{"formula": "junction between AlP₁₋ₓSbₓ (x = 0.75) and Al₀.₈₇₅Ga₀.₁₂₅As₀.₁₈₇₅Sb₀.₈₁₂₅, (001) orientation, at the in-plane lattice constant of GaAs", "xc": "ML-HSE06 + spin-orbit coupling", "remark": "this method failed a lab check", "conduction band offset Ec(second layer) − Ec(first layer) [eV]": 0.1}